a-In23Hf10Zr4.1O62.8 was studied in ML-r2SCAN+rVV10 (remark: a learned potential made the glass), where its density equals 7.43 g/cm³.

A (10-11)-oriented surface of TiPI (space group P6_3/mmc) was studied in ML-r²SCAN, where its surface energy equals 0.17 J/m2.

Within ML-r2SCAN+rVV10, the Os(0001)–TiB(210) interface (remark: this method failed a lab check) is found to have a work of separation of 5.15 J/m².

Within ML-r²SCAN, largely disordered BeAl on amorphous ZrO2 (remark: a learned potential made the glass; this method failed a lab check) is found to have an effective work function of 3.65 eV.

amorphous Si70La19Al11 oxide was studied in ML-r²SCAN (remark: a learned potential made the glass), where its formation energy equals -3.10 eV/atom.

Within ML-r²SCAN, amorphous Ta77Al23 oxynitride with 17% N (remark: a learned potential made the glass) is found to have a static dielectric constant of 17.8.

Within ML-r²SCAN, an amorphous SiO2/HfO2 stack with an oxide layer whose cations are 75% aluminum and 25% lithium (remark: a learned potential made the glass; this method failed a lab check; the HfO2 is largely crystalline) is found to have a threshold shift of -0.293 V.

SrNbIr (space group P4/nmm) was studied in ML-r²SCAN, where its plasma frequency equals 3.56 eV.

Ge and Cr on each other's sites in chromium germanide Cr5Ge3 (space group I4/mcm) (charge: 0) was studied in ML-r²SCAN, where its energy to exchange two nearby atoms equals 1.45 eV.

Within ML-r²SCAN, a (31-1)-oriented surface of vanadium tungsten carbide V2W2C3 (space group C2/m) is found to have a work function of 4.19 eV.

Within ML-r²SCAN, SrTiAl3Cu8 (space group Pnma) is found to have a predicted band gap of 0.00 eV.

Within ML-HSE06 + SOC, InAs1−xPx (x = 0.0625)/InxGa1−xSb (x = 0.3125) on a (110) GaSb substrate (remark: this method failed a lab check) is found to have an electron barrier from the first layer into the second of 0.86 eV.

Within ML-r2SCAN with hybrid band edges, after melting in r2SCAN, an a-Hf0.7P0.3O2.15 gate dielectric on Si (remark: this method failed a lab check) is found to have an electron barrier of 2.07 eV.

Within ML-r2SCAN+rVV10, amorphous Si83Fe17 oxide (remark: a learned potential made the glass) is found to have a Young's modulus of 65 GPa.

Within ML-r²SCAN, In solute in hcp Co at 550 K is found to have a free energy of segregation to grain boundaries of -0.59 eV.

Within an ML model of a learned potential, amorphous Si72Ta28 oxide is found to have a density of 3.54 g/cm³.

MoSi2N4 monolayer in contact with Sn(100) was studied in ML-r2SCAN+rVV10 with HSE06 band edges (remark: this method failed a lab check), where its electron barrier equals 0.44 eV.

Within ML-r²SCAN, Ce3Al8Cu4Ge5Ir3 (space group I4/mmm) is found to have a plasma frequency of 2.47 eV.

Within ML-r2SCAN+rVV10, a-Y22Ga10Al8O60 (remark: a learned potential made the glass) is found to have a density of 4.81 g/cm³.

Within ML-r2SCAN+rVV10, the Hf(0001)–IrSi(011) interface (remark: this method failed a lab check) is found to have a work of separation of 4.41 J/m².

Within ML-r2SCAN+rVV10, amorphous Sb5Ge54Si41 (remark: a learned potential made the glass) is found to have a density of 4.59 g/cm³.

Within ML-r²SCAN, Ti4Cr2In5 intermetallic (space group P2/m) is found to have a shear modulus of 56 GPa.

Within ML-r2SCAN+rVV10, a-B21.8Hf15.2O63 (remark: a learned potential made the glass) is found to have a Young's modulus of 84 GPa.

Within ML-r2SCAN+rVV10, the Pt(001)–B-terminated TiB2(0001) interface (remark: this method failed a lab check) is found to have a work of separation of 4.88 J/m².